We used a machine-learned model to estimate what the named method would give for every value below; these are not calculations or measurements. Some random noise has been added.

What does estimated HSE06 give for the complex binding energy for neutral defects (energy released on pairing) of S at an interstitial site adjacent to Cl at an interstitial site in 4H-SiC? 1.8 eV.
The estimated HSE06 prediction for the complex binding energy for neutral defects (energy cost of separating the pair) of a tungsten interstitial defect neighboring an iron interstitial defect ($\mathrm{W_{i}}$–$\mathrm{Fe_{i}}$) in carbon (C) (Fd$\bar{3}$m) is 4.3 eV.
For As_O–Hf_Zr in baddeleyite (ZrO2), the estimated HSE06 association energy for neutral defects (positive = bound) is about -0.1 eV.
Density functional theory with estimated HSE06 puts the binding energy of the complex (positive = bound) for neutral pair from neutral constituents for Al on Ca's site next to interstitial H in CaF2 (Fm-3m) at 1.4 eV.
For the pairing energy (neutral defects, energy released on pairing) for the complex formed by a vacant O site and Zn in an interstitial position in fluorite CeO2, the estimated HSE06 value is about 1.15 eV.
The short answer is that the estimated HSE06 pairing energy (isolated defects minus complex) for neutral defects for interstitial C next to interstitial Ta in rutile TiO2 (P42/mnm) is about 0.8 eV.
Using estimated HSE06, we find that the binding energy (energy cost of separating the pair) for neutral pair from neutral constituents for the Si_Zr-Cl_O complex in monoclinic zirconium oxide (P21/c) is 2.3 eV.
For a defect pair of the N self-interstitial and a Zn substitutional on B in c-boron nitride, the complex binding energy (neutral defects, positive means attraction) at the estimated HSE06 level of theory is 1.72 eV.
Q: What is the estimated HSE06 binding energy (positive if they attract) (between neutral defects) for the (Fe_N–Co_i) defect complex in N2 O1 Si2 (Cmc2_1)? A: about 3.4 eV.
The estimated HSE06 result for the binding energy (positive if they attract) (between neutral defects) of Bi on Y's site next to Cl on O's site in cubic Y2O3 (Ia-3) is about 0.8 eV.
In the estimated HSE06 description of the first-neighbour pair formed by substitutional tellurium on the Se site and a single sulfur atom replacing Se in single-layer WSe₂, the neutral complex binding energy is 0.6 eV.
If estimated HSE06 is used for a complex of Cl incorporated on the S sublattice and Br incorporated on the S sublattice in cubic ZnS, the resulting pairing energy (neutral pair from neutral constituents, positive = bound) is about 0.3 eV.
What does estimated HSE06 give for the pairing energy (neutral defects, positive means attraction) of Si on Se's site next to Te on Se's site in 2H-WSe2 (P63/mmc)? -0.16 eV.
Note on the Mnᵢ–Hfᵢ center in hexagonal boron nitride: binding energy E_b (neutral defects, energy released on pairing) with estimated HSE06 is about 2.42 eV.
Property: binding energy (positive if they attract) (between neutral defects); system: interstitial B next to interstitial Ti in anatase TiO2 (I41/amd); estimated HSE06 value: about -1.22 eV.
For a complex of an oxygen-on-arsenic substitution and an yttrium-on-boron substitution in zinc-blende boron arsenide, we find the estimated HSE06 binding energy (neutral pair from neutral constituents, positive = bound) to be 3.6 eV.
